Estimates, from a fitted model

compound | ML-estimated thermal conductivity κ [W/(m K)]
CaMn₄Si₈ 6.2
NaGaTi2O6 3.2
Ag₈GeO₆ 1.0
LiAlF4 7.0
IrMnO₄ 16
Gd₃MnSn 1.6
AgCl0.85F0.15 0.48
RbSnTe2 0.56
Nd₄Pd₃Se₁₂ 1.7
GaGe 16
ZnSiAs₁.₉₄Sb₀.₀₆ 10
PS₇Tm₃ 1.3
Be₂CsInS₄ 2.3
B₆FeTe₂ 19
Sc₀.₁₅Li₀.₂Te₂In₀.₈₅Cu₀.₇₅ 1.4
Hg2IrSe2S2 1.0
B₃Cu₄EuO₁₀ 3.4
InSb₀.₈₆As₀.₁₄ 5.6
YbHfMg2Sb3 1.4
Ca3N1.94As0.06 3.6
Zn0.51Mg0.49Se 5.0
As₂InNd 7.0
CsC3I13 0.76
Cd₂F₇Li₃ 2.1